# Estimates from a network trained on simulations for materials that may not exist (not first-principles results)

Within ML-DFT-r2SCAN, Lu/Pb site exchange in VLuPb2O6 (C2/c, monoclinic) (charge: 0) is found to have an energy to exchange two nearby atoms of 1.56 eV.
Within ML-r2SCAN+rVV10, AlZr2N (Im-3, cubic) is found to have a shear modulus of 91 GPa.
TaSr2NO6 (P2_1/c, monoclinic) was studied in ML-r2SCAN+U, where its hole mass equals 4.1 m_e.
NaErS2(0001)/KErS2(0001) was studied in ML-r2SCAN+rVV10 with HSE06 band edges (remark: 4f levels left out), where its valence offset (film less substrate) equals 0.07 eV.